Estimates for ideal, clean interfaces

When HoRh(100)/Pb(111) is calculated with ML-predicted r2SCAN+rVV10, the work of separation is 2.47 J/m².
We ran ML-predicted r2SCAN+rVV10 on Sn(100)/PdSb2(110) and found that its work of separation is 1.52 J/m².
When I-42d CuAlTe2(110) on R-3m CuAlO2(01-12) is calculated with ML-predicted r2SCAN+rVV10, the work of separation is 0.77 J/m².
We ran ML-predicted r2SCAN+rVV10 on P6222 NbSi2(10-10) on P63/mmc Nb2GaC(0001) and found that its work of separation is 4.34 J/m².
When MoP(10-11)/NbRu(111) is calculated with ML-predicted r2SCAN+rVV10, the work of separation is 4.28 J/m².
When Y2C(0001)/ScB2(0001) is calculated with ML-predicted r2SCAN+rVV10, the work of separation is 4.59 J/m².
We ran ML-predicted r2SCAN+rVV10 on monoclinic MoO2(100)/Sr(0001) and found that its work of separation is 2.2 J/m².
We ran ML-predicted r2SCAN+rVV10 on CuAl(001)/Bi2Te2Se(0001) (remark: this method failed a lab check: work of separation) and found that its work of separation is 0.91 J/m².
When Li(111)/ScSb(100) is calculated with ML-predicted r2SCAN+rVV10, the work of separation is 1.3 J/m².
When Nb(110) bonded to Bi2O3(−101) (bismite structure) is calculated with ML-predicted r2SCAN+rVV10 (remark: this method failed a lab check: a work of adhesion's change between two substrates), the work of separation is 2.63 J/m².
When Mg(0001)/LuMg(111) is calculated with ML-predicted r2SCAN+rVV10, the work of separation is 1.81 J/m².
When Li(100)/MgF2(100) is calculated with ML-predicted r2SCAN+rVV10 (remark: this method failed a lab check: work of separation), the work of separation is 0.58 J/m².